Surrogate-model predictions

When a carbon dopant on an oxygen site adjacent to a sodium dopant on a hafnium site in monoclinic hafnium(IV) oxide (P21/c) is calculated with ML-predicted HSE06 hybrid DFT, the E_bind (C_O^{••} + Na_Hf′′′ → (C_O-Na_Hf)′, energy released on pairing) is 2.51 eV.